Learned estimates of DFT results for materials that may not exist:

With ML-r²SCAN, we obtain for Ni2AlO4 (100) in Fd-3m a surface energy of 1.34 J/m2.
With ML-r²SCAN, we obtain for Be26MnS27 (110) in F-43m a surface energy of 0.72 J/m2.
Calculations on Sr4Eu2Nb2VS12 (101) in I4/mmm with ML-r²SCAN yield a surface energy of 0.57 J/m2.
With ML-r2SCAN+rVV10, we obtain for Cu2ZnSiTe3S (221) in Cm a surface energy of 0.54 J/m2.